A fitted model's guesses for known or invented materials (not calculations)

compound & symmetry & case & theory & remark & result \\
\hline
NaBa3TaS6 & R-3c & at 300 K & ML-r²SCAN+rVV10 & - & isotopically pure lattice thermal conductivity 1.7 W/(m K) \\
BeO(11-20) on La2Si2O7(011) & - & - & ML-r²SCAN+rVV10 with HSE06 band edges & - & valence offset (film less substrate) -1.3 eV \\
Mg5CuAg4 & No. 193 & (11-22) facet & ML-r2SCAN meta-GGA & - & work function 3.9 eV \\
Si/In0.375Al0.625P on Ge(110) & - & - & ML-HSE06 + SOC & this method failed a lab check & hole barrier from the first layer into the second 0.7 eV \\
LaSc0.25Lu0.75O3/Ba0.5Sr0.5Hf0.25Ti0.75O3 on PbSnO3(001) & - & - & an ML model of a dielectric-dependent hybrid + SOC & this method failed a lab check & hole barrier from the first layer into the second 0.2 eV \\
Ag6TeS2 & No. 15 & temperature: 300 & ML-r²SCAN+rVV10 & - & mean lattice thermal conductivity with one isotope of each element at 300 K by the Boltzmann equation in r2SCAN 0.4 W/(m K) \\
RbFeO2 & No. 33 & - & ML-r²SCAN+U & without LO-TO splitting & highest zone-center phonon 759 cm-1 \\
MgTi2O2(AsO4)2 & P21/c & (11-3) surface, from the bulk band edges & ML-r2SCAN meta-GGA & - & ionization potential 8.4 eV \\
C8H9BrSb2O & No. 4 & - & ML-r²SCAN+rVV10 & - & predicted band gap 2.7 eV \\
Bi2O2(SeO4) & No. 68 & - & ML-r2SCAN meta-GGA & - & electronic permittivity 5.2 \\
Sr2La3Al4BO14 & No. 2 & - & ML-G0W0 with spin-orbit coupling & - & predicted band gap 6.8 eV \\
La0.5Y0.5InO3/LaAl0.25Sc0.75O3 on SrTiO3(001) & - & - & an ML model of a dielectric-dependent hybrid + SOC & this method failed a lab check & electron barrier from the first layer into the second 1.2 eV \\